Values estimated by a neural network for materials that may not exist.

[ML-r2SCAN+rVV10] ScAg4Sn4Sb3Te12 (Cm, no. 8): largest frequency gap in the phonon band structure = 6 cm-1
[ML-r2SCAN+U] ZnC2O4 (C2/c): largest frequency gap in the phonon band structure = 383 cm-1
[ML-r²SCAN] Li3Ba2VN4 (C2/c): largest frequency gap in the phonon band structure = 80 cm-1
[ML-r²SCAN] CuRuSeO6 (C2/c): largest frequency gap in the phonon band structure = 26 cm-1
[ML-r2SCAN+U] Ni(PF6)2 (P-1): largest frequency gap in the phonon band structure = 111 cm-1
[ML-r²SCAN] Sr3Cu9Si2 (Immm, no. 71): largest frequency gap in the phonon band structure = 30 cm-1
[ML-r²SCAN] σ-Nb2Al: largest frequency gap in the phonon band structure = 28 cm-1
[ML-r2SCAN+rVV10] In3La3Sb4P2 (P-62m): largest frequency gap in the phonon band structure = 34 cm-1
[ML-r2SCAN+U] CrSnMoS6 (P42nm): largest frequency gap in the phonon band structure = 11 cm-1
[ML-r²SCAN] KNdFe(CO)6 (Pmc21, no. 26): largest frequency gap in the phonon band structure = 877 cm-1
[ML-r²SCAN] TiPt3 (P63/mmc, no. 194): largest frequency gap in the phonon band structure = 4 cm-1
[ML-r²SCAN] PbAl2O4 (Ama2): largest frequency gap in the phonon band structure = 61 cm-1